Approximate values from a learned model for possibly hypothetical materials:

We ran ML-DFT-r2SCAN on PrOCl (space group P4/nmm, No. 129) (at 300 K) and found that its lattice thermal conductivity κ_pure of isotopically pure material is 6.1 W/m-K.
When La3AgSb2Te2 (space group I212121) (at 300 K) is calculated with ML-r2SCAN+rVV10, the lattice thermal conductivity κ_pure of isotopically pure material is 2.07 W/m-K.
When Ti3In3Mo4Rh2O24 (space group P4_2nm, No. 102) (at 300 K) is calculated with ML-r2SCAN+U, the lattice thermal conductivity κ_pure of isotopically pure material is 6.7 W/m-K.
We ran ML-DFT-r2SCAN on RbAuO2 (space group Pmmm, No. 47) (at 300 K) and found that its lattice thermal conductivity κ_pure of isotopically pure material is 9.4 W/m-K.
When CaSc2O4 (space group Pnma, No. 62) (at 300 K) is calculated with ML-r2SCAN+U, the lattice thermal conductivity κ_pure of isotopically pure material is 6.9 W/m-K.
When RbCu2S3 (space group C2/m, No. 12) (temperature: 300) is calculated with ML-DFT-r2SCAN, the κ_L (avg., isotopically pure, 300 K, r2SCAN-BTE) is 1.25 W/m-K.
When NaZnAsO4 (space group P6_3, No. 173) (temperature: 300) is calculated with ML-DFT-r2SCAN, the κ_L (avg., isotopically pure, 300 K, r2SCAN-BTE) is 1.36 W/m-K.
When AgGaGeSe4 (space group I-4, No. 82) is calculated with ML-r2SCAN+rVV10, the κ_L (avg., isotopically pure, 300 K, r2SCAN-BTE) is 2.28 W/m-K.
We ran ML-DFT-r2SCAN on AuInTe2 (space group C2/c) (at 300 K) and found that its lattice thermal conductivity κ_pure of isotopically pure material is 0.82 W/m-K.
We ran ML-DFT-r2SCAN on Ba2ZnS3 (space group Pnma) (at 300 K) and found that its lattice thermal conductivity κ_pure of isotopically pure material is 1.99 W/m-K.
When TlCuHfSe3 (space group Cmcm, No. 63) (at 300 K) is calculated with ML-DFT-r2SCAN, the lattice thermal conductivity κ_pure of isotopically pure material is 1.03 W/m-K.
We ran ML-r2SCAN+rVV10 on CaEr3ZnCl13 (space group C2/m, No. 12) (temperature: 300) and found that its κ_L (avg., isotopically pure, 300 K, r2SCAN-BTE) is 0.75 W/m-K.
We ran ML-DFT-r2SCAN on CuN2O6 (space group Pbcn, No. 60) (at 300 K) and found that its lattice thermal conductivity κ_pure of isotopically pure material is 1.96 W/m-K.
We ran ML-r2SCAN+rVV10 on NaCrSe2 (space group R3m, No. 160) (at 300 K) and found that its lattice thermal conductivity κ_pure of isotopically pure material is 5.4 W/m-K.
We ran ML-DFT-r2SCAN on CaTl5Sn2F15 (space group C2/m, No. 12) (at 300 K) and found that its lattice thermal conductivity κ_pure of isotopically pure material is 0.44 W/m-K.
When Ba2Ge (space group Fm-3m, No. 225) is calculated with ML-DFT-r2SCAN, the κ_L (avg., isotopically pure, 300 K, r2SCAN-BTE) is 2.28 W/m-K.